Predictions of a model fitted to DFT for materials that may not exist (not first-principles results).

Calculations on PdBi2 on GaN(0001) with ML-r2SCAN with HSE06 band edges (remark: this method failed a lab check) yield an electron barrier of 0.71 eV.